# Surrogate-model predictions for real and hypothetical materials (not calculations)

Mo4Co3Ti (Pm)
functional: ML-r²SCAN
interband part of Im ε(ω) at a photon energy of 1.5 eV: 46.3

Ir2PrSi2 (P6_3/m)
functional: ML-r²SCAN
interband part of Im ε(ω) at a photon energy of 1.5 eV: 18.5

ZnRuMo (P-62m)
functional: ML-r²SCAN
interband part of Im ε(ω) at a photon energy of 1.5 eV: 38.9

PdMgAs (P-62m)
functional: ML-r²SCAN
interband part of Im ε(ω) at a photon energy of 1.5 eV: 9.0

Ga3CuBa2 (Pmm2)
functional: ML-r²SCAN
interband part of Im ε(ω) at a photon energy of 1.5 eV: 17.6

In2ScPt4Ge3 (Pm)
functional: ML-r²SCAN
interband part of Im ε(ω) at a photon energy of 1.5 eV: 22.2

Sc2YLaSe4 (P2/m)
functional: ML-r²SCAN
interband part of Im ε(ω) at a photon energy of 1.5 eV: 2.76

Al4Zn3PdCa2 (C2/m)
functional: ML-r²SCAN
interband part of Im ε(ω) at a photon energy of 1.5 eV: 19.2

Ag12Ni6Ba (R-3m)
functional: ML-r²SCAN
interband part of Im ε(ω) at a photon energy of 1.5 eV: 20.6

Re2MoW (F-43m)
functional: ML-r²SCAN
interband part of Im ε(ω) at a photon energy of 1.5 eV: 30.1

Co5Fe2SiGe13 (P4/mmm)
functional: ML-r²SCAN
interband part of Im ε(ω) at a photon energy of 1.5 eV: 23.1

Sn8CaSr7Ge8 (Fmmm)
functional: ML-r²SCAN
interband part of Im ε(ω) at a photon energy of 1.5 eV: 20.7

Bi3Nd5 (P6_3/mcm)
functional: ML-r2SCAN+rVV10
interband part of Im ε(ω) at a photon energy of 1.5 eV: 13.5

ZrMg14Y (Pm)
functional: ML-r²SCAN
interband part of Im ε(ω) at a photon energy of 1.5 eV: 33.2

AgCu2BaSc4 (R-3m)
functional: ML-r²SCAN
interband part of Im ε(ω) at a photon energy of 1.5 eV: 13.8

Co2Mg6YGe2 (Pmm2)
functional: ML-r²SCAN
interband part of Im ε(ω) at a photon energy of 1.5 eV: 27.4

ErB2C2 (P4/mbm)
functional: ML-r²SCAN
interband part of Im ε(ω) at a photon energy of 1.5 eV: 2.93

YScCuCa (F-43m)
functional: ML-r²SCAN
interband part of Im ε(ω) at a photon energy of 1.5 eV: 12.8

PdMo4Ni3Hf8 (P4mm)
functional: ML-r²SCAN
interband part of Im ε(ω) at a photon energy of 1.5 eV: 24.2

La3Pd2P3 (Cmcm)
functional: ML-r²SCAN
interband part of Im ε(ω) at a photon energy of 1.5 eV: 13.5

CuIn2O4 (Fd-3m)
functional: ML-r²SCAN
interband part of Im ε(ω) at a photon energy of 1.5 eV: 1.47

NbRh2Pt (P4/mmm)
functional: ML-r²SCAN
interband part of Im ε(ω) at a photon energy of 1.5 eV: 39.5

Pt4Co6Al2Mn3Hf3Ca3 (P-1)
functional: ML-r²SCAN
interband part of Im ε(ω) at a photon energy of 1.5 eV: 24.7

Nb5Ta4Zr6 (Pmm2)
functional: ML-r²SCAN
interband part of Im ε(ω) at a photon energy of 1.5 eV: 24.3